# Neural-network predictions for materials that may not exist

- Nb4SnC2N (Cm): ML-r²SCAN B$_{0}$ 211 GPa
- TiN(100)/1L ZrSe$_{2}$: ML-r2SCAN+rVV10 with HSE06 band edges (remark: this method failed a lab check) E$_{c}$ − E$_{F}$ at the interface 0.18 eV
- amorphous Si88Ta6Ba6 oxynitride with 47% N: ML-r2SCAN with HSE06's shift (remark: a learned potential made the glass; this method failed a lab check) estimated E$_{g}$ (Tauc) 4.07 eV
- rhombohedral Mg$_{3}$SeO$_{6}$ (R3, no. 146), at a temperature of 300 K: ML-r²SCAN κ$_{lat}$ without phonon-isotope scattering 13.3 W m⁻¹ K⁻¹